Rough figures, taken from calculations and perturbed at random.

For the Ge–AlAs<sub>1−x</sub>P<sub>x</sub> (x = 0.3125) heterointerface, (110) orientation, at the in-plane lattice constant of ZnSe, we find the approximate HSE06 + spin-orbit coupling hole barrier from the first layer into the second to be about 1.19 eV.
For the hole barrier from the first layer into the second of the In<sub>x</sub>Ga<sub>1−x</sub>P (x = 0.625)–GaAs<sub>1−x</sub>P<sub>x</sub> (x = 0.5) heterointerface, (001) orientation, at the in-plane lattice constant of GaAs, approximate HSE06 + spin-orbit coupling yields -0.1 eV.
The approximate HSE06 + spin-orbit coupling data give the hole barrier from the first layer into the second for the Cd<sub>x</sub>Mg<sub>1−x</sub>Te (x = 0.8125)–CdTe heterointerface, (001) orientation, at the in-plane lattice constant of CdTe as -0.20 eV.
According to approximate HSE06 + spin-orbit coupling, the hole barrier from the first layer into the second for the Ge–Si<sub>0.3125</sub>Ge<sub>0.5625</sub>Sn<sub>0.125</sub> heterointerface, (001) orientation, at the in-plane lattice constant of Ge equals about 0.2 eV.
Question: For the In<sub>x</sub>Al<sub>1−x</sub>P (x = 0.1875)–AlAs<sub>1−x</sub>P<sub>x</sub> (x = 0.625) heterointerface, (001) orientation, at the in-plane lattice constant of In<sub>0.1875</sub>Al<sub>0.8125</sub>P, what is the hole barrier from the first layer into the second in approximate HSE06 + spin-orbit coupling? Answer: about -0.29 eV.
Result for the β-(Al<sub>x</sub>In<sub>1−x</sub>)<sub>2</sub>O<sub>3</sub> (x = 0.75)–β-Al<sub>1.5</sub>In<sub>0.25</sub>Ga<sub>0.25</sub>O<sub>3</sub> heterointerface, (010) orientation, at the in-plane lattice constant of β-Ga<sub>2</sub>O<sub>3</sub> (remark: this method failed a lab check: barrier for holes), approximate dielectric-dependent hybrid + spin-orbit coupling level, hole barrier from the first layer into the second: about 0.04 eV.
Approximate HSE06 + spin-orbit coupling puts the hole barrier from the first layer into the second for the InAs<sub>1−x</sub>Sb<sub>x</sub> (x = 0.0625)–In<sub>x</sub>Ga<sub>1−x</sub>Sb (x = 0.25) heterointerface, (110) orientation, at the in-plane lattice constant of In<sub>0.25</sub>Ga<sub>0.75</sub>Sb (remark: a layer has next to no gap) at -0.61 eV.
At the approximate HSE06 + spin-orbit coupling level, the hole barrier from the first layer into the second for AlSb/In0.875Al0.125As on GaSb(001) is about 0.30 eV.
At the approximate HSE06 + spin-orbit coupling level, the hole barrier from the first layer into the second for the GaP<sub>1−x</sub>Sb<sub>x</sub> (x = 0.5)–MgSe heterointerface, (110) orientation, at the in-plane lattice constant of InP is 2.1 eV.
At the approximate HSE06 + spin-orbit coupling level, the hole barrier from the first layer into the second for the MgS<sub>1−x</sub>Te<sub>x</sub> (x = 0.5625)–Hg<sub>x</sub>Zn<sub>1−x</sub>Te (x = 0.0625) heterointerface, (110) orientation, at the in-plane lattice constant of ZnTe is about -1.03 eV.
In this work, the hole barrier from the first layer into the second for the MgS<sub>1−x</sub>Se<sub>x</sub> (x = 0.0625)–In<sub>x</sub>Al<sub>1−x</sub>P (x = 0.4375) heterointerface, (110) orientation, at the in-plane lattice constant of GaAs at the approximate HSE06 + spin-orbit coupling level is -1.9 eV.
The predicted hole barrier from the first layer into the second for the In<sub>0.125</sub>Al<sub>0.5625</sub>Ga<sub>0.3125</sub>As–Al<sub>0.9375</sub>Ga<sub>0.0625</sub>As<sub>0.625</sub>P<sub>0.375</sub> heterointerface, (001) orientation, at the in-plane lattice constant of GaAs, using approximate HSE06 + spin-orbit coupling, is about 0.46 eV.
When the GaAs–Al<sub>0.875</sub>Ga<sub>0.125</sub>As<sub>0.875</sub>P<sub>0.0625</sub>Sb<sub>0.0625</sub> heterointerface, (001) orientation, at the in-plane lattice constant of GaAs is treated with approximate HSE06 + spin-orbit coupling, the hole barrier from the first layer into the second is about 0.4 eV.
